VWNi3 intermetallic (P-1) | ML-r2SCAN | ε2^inter(0.75 eV): 60